Estimated by a model fitted to DFT

formula, symmetry, system, theory, result
rhombohedral lanthanum aluminium oxide, -, complex formed by nickel incorporated on the lanthanum sublattice and titanium incorporated on the aluminum sublattice, ML-HSE06, binding energy (positive if they attract) (Ni_La(-1) + Ti_Al(0) → Ni_La–Ti_Al(-1)) 0.36 eV
argutite (germanium(IV) oxide), -, complex formed by arsenic incorporated on the germanium sublattice and lithium in an interstitial position, ML-HSE06, binding energy (positive if they attract) (As_Ge(-1) + Li_i(+1) → As_Ge–Li_i(0)) 0.86 eV
Si2N2O, Cmc21, Ag on Si's site next to interstitial Li, ML-estimated HSE06, binding energy (positive if they attract) (Ag_Si(0) + Li_i(+1) → Ag_Si–Li_i(+1)) 0.78 eV
wurtzite zinc monoxide, #186, complex formed by bromine incorporated on the oxygen sublattice and lithium in an interstitial position, ML-estimated HSE06, binding energy (positive if they attract) (between neutral defects) -0.36 eV
4H-carborundum, -, complex formed by germanium incorporated on the silicon sublattice and sulfur incorporated on the silicon sublattice, surrogate HSE06, binding energy (positive if they attract) (Ge_Si(0) + S_Si(+2) → Ge_Si–S_Si(+2)) 0 eV
bixbyite diindium trioxide, #206, complex formed by phosphorus incorporated on the indium sublattice and an oxygen vacancy, estimated HSE06, binding energy (positive if they attract) (P_In(+2) + v_O(+2) → P_In–v_O(+4)) -0.2 eV
monoclinic hafnium(IV) oxide, #14, complex formed by lutetium incorporated on the hafnium sublattice and iron in an interstitial position, surrogate HSE06, binding energy (positive if they attract) (Fermi level at the conduction band's bottom) -0.14 eV
A-lanthanum sesquioxide, -, complex formed by iron in an interstitial position and a native oxygen interstitial, estimated HSE06, binding energy (positive if they attract) (Fe_i(+4) + O_i(0) → Fe_i–O_i(+4)) 0.26 eV
wurtzite aluminium nitride, #186, complex formed by hafnium incorporated on the aluminum sublattice and tellurium incorporated on the nitrogen sublattice, ML-predicted HSE06, binding energy (positive if they attract) (Hf_Al(0) + Te_N(0) → Hf_Al–Te_N(0)) 1.47 eV
2H-WSe2, P63/mmc, Be on W's site next to Ga on W's site, estimated HSE06, binding energy (positive if they attract) (Be_W(0) + Ga_W(0) → Be_W–Ga_W(0)) 0.8 eV
indium gallium zinc oxide, #10, "complex formed by nitrogen incorporated on the oxygen sublattice and phosphorus incorporated on the indium sublattice, compositionally ordered alloy", ML-estimated HSE06, binding energy (positive if they attract) (Fermi level at the valence band's top) -1.09 eV
monoclinic ZrO2, P21/c, Na on Zr's site next to interstitial H, ML-predicted HSE06, binding energy (positive if they attract) (Na_Zr(-3) + H_i(+1) → Na_Zr–H_i(-2)) 1.19 eV
rutile tin(IV) oxide, -, complex formed by aluminum incorporated on the tin sublattice and silicon incorporated on the tin sublattice, surrogate HSE06, binding energy (positive if they attract) (Al_Sn(0) + Si_Sn(+1) → Al_Sn–Si_Sn(+1)) 0.61 eV
hafnium zirconate, #7, "complex formed by tungsten incorporated on the zirconium sublattice and an oxygen vacancy, compositionally ordered alloy", estimated HSE06, binding energy (positive if they attract) (between neutral defects) 0.74 eV
red copper oxide, #224, complex formed by magnesium incorporated on the copper sublattice and manganese incorporated on the copper sublattice, estimated HSE06, binding energy (positive if they attract) (Mg_Cu(0) + Mn_Cu(0) → Mg_Cu–Mn_Cu(0)) 0.48 eV
MgO, Fm-3m, Br on O's site next to interstitial Fe, surrogate HSE06, binding energy (positive if they attract) (Fermi level at mid-gap) -0.34 eV
alpha-aluminum(III) oxide, #167, complex formed by iron incorporated on the aluminum sublattice and fluorine in an interstitial position, ML-HSE06, binding energy (positive if they attract) (Fe_Al(+1) + F_i(0) → Fe_Al–F_i(+1)) 0.59 eV
diamond cubic Si, Fd-3m, C on Si's site next to interstitial Mn, surrogate HSE06, binding energy (positive if they attract) (between neutral defects) 0.19 eV
zinc-blende ZnS, -, complex formed by carbon incorporated on the sulfur sublattice and iron in an interstitial position, ML-HSE06, binding energy (positive if they attract) (C_S(-1) + Fe_i(+1) → C_S–Fe_i(0)) 2.16 eV
germanium-I, -, complex formed by a substitutional aluminum atom and a substitutional indium atom, ML-HSE06, binding energy (positive if they attract) (Fermi level at the valence band's top) -0.12 eV
zinc-blende boron nitride, -, complex formed by lithium incorporated on the boron sublattice and fluorine in an interstitial position, ML-HSE06, binding energy (positive if they attract) (Li_B(-2) + F_i(-1) → Li_B–F_i(-3)) -0.61 eV
cubic boron monoarsenide, -, complex formed by arsenic on the boron site and chlorine incorporated on the arsenic sublattice, surrogate HSE06, binding energy (positive if they attract) (between neutral defects) 1.68 eV
α-quartz silicon(IV) oxide, #154, complex formed by hydrogen in an interstitial position and lithium in an interstitial position, ML-estimated HSE06, binding energy (positive if they attract) (between neutral defects) 4.66 eV
beta-gallium sesquioxide, #12, complex formed by tin incorporated on the gallium sublattice and a native gallium interstitial, ML-predicted HSE06, binding energy (positive if they attract) (Sn_Ga(+1) + Ga_i(+1) + 2 e⁻ → Sn_Ga–Ga_i(0)) -0.23 eV
zinc-blende gallium monophosphide, #216, complex formed by fluorine incorporated on the phosphorus sublattice and strontium incorporated on the gallium sublattice, ML-HSE06, binding energy (positive if they attract) (Fermi level at mid-gap) 2.04 eV
β-trisilicon tetranitride, #176, complex formed by boron incorporated on the silicon sublattice and phosphorus incorporated on the nitrogen sublattice, ML-HSE06, binding energy (positive if they attract) (B_Si(0) + P_N(+1) → B_Si–P_N(+1)) 2.78 eV
cubic Y2O3, Ia-3, Ge on Y's site next to interstitial Fe, ML-predicted HSE06, binding energy (positive if they attract) (Ge_Y(+1) + Fe_i(+2) → Ge_Y–Fe_i(+3)) 0.36 eV
zinc-blende ZnTe, -, complex formed by arsenic incorporated on the zinc sublattice and tin incorporated on the zinc sublattice, ML-predicted HSE06, binding energy (positive if they attract) (As_Zn(+1) + Sn_Zn(0) → As_Zn–Sn_Zn(+1)) 0.48 eV
wurtzite gallium mononitride, #186, complex formed by beryllium incorporated on the gallium sublattice and copper in an interstitial position, ML-HSE06, binding energy (positive if they attract) (Be_Ga(-1) + Cu_i(+1) → Be_Ga–Cu_i(0)) 1.38 eV
zinc-blende SiGe, F-43m, "B on Ge's site next to interstitial vanadium (V, which isn't a vacancy), an ordered alloy", ML-HSE06, binding energy (positive if they attract) (B_Ge(-1) + vanadium_i(+1) → B_Ge–vanadium_i(0)) 0.52 eV
ceria (ceric oxide), #225, complex formed by copper incorporated on the cerium sublattice and gallium incorporated on the cerium sublattice, ML-predicted HSE06, binding energy (positive if they attract) (Cu_Ce(+1) + Ga_Ce(+1) → Cu_Ce–Ga_Ce(+2)) 0.98 eV
CaF2, Fm-3m, interstitial Co next to interstitial H, estimated HSE06, binding energy (positive if they attract) (Co_i(+2) + H_i(+1) → Co_i–H_i(+3)) -0.79 eV